Rough figures, taken from calculations and perturbed at random

| Compound | Space group | Case | Method | Binding energy (positive if they attract) (F_O(+1) + Sc_Hf(0) → F_O–Sc_Hf(+1)) [eV] |
|---|---|---|---|---|
| monoclinic HfO2 | P2_1/c, No. 14 | F–Sc defect pair (F_O–Sc_Hf) | approximate HSE06 hybrid DFT | 0.12 |